Surrogate-model predictions

Formula, Symmetry, System, Theory, Migration barrier [eV]
Al2O3, C2/m, "interstitial Mn in the +3 charge state, θ-phase", surrogate r2SCAN, 0.94